These calculated values have been blurred a little, so none is exact

polar orthorhombic HfO2 (space group Pca21), complex of F substituting for O and a missing O atom by approximate HSE06 -> position of the -1/-3 level above the VBM 4.88 eV